Estimates for ideal, clean interfaces

P63/mcm Nb5N6(0001) on P63/mmc Ti2AlN(0001) / ML-r²SCAN+rVV10 / work of separation 2.4 J/m²